Surrogate-model predictions

I41/amd Zr9S2(001) on P42/mcm AgTaF6(001)
functional: ML-predicted r2SCAN+rVV10
remark: this method failed a lab check: work of separation
work of separation W_sep: 1.9 J/m2

interface between Ir(111) and Si-terminated CoSi(111)
functional: ML-predicted r2SCAN+rVV10
remark: this method has passed no lab check, and failed one on pairs that react
work of separation W_sep: 4.1 J/m2

Fm-3m Ag(110) on Im-3m Ir3Ge7(110)
functional: ML-predicted r2SCAN+rVV10
work of separation W_sep: 1.86 J/m2

SrRuO3(010) (Pnma) with a VIr3(100) (Pm-3m) overlayer
functional: ML-predicted r2SCAN+rVV10
work of separation W_sep: 5.25 J/m2